Learned estimates of DFT results for known or invented materials

Within ML-r²SCAN+rVV10 shifted to the HSE06 gap, CsHgPrS3 in Cmcm is found to have a η_max of an ideal 0.5 μm thick solar cell (direct transitions only) of 5 %.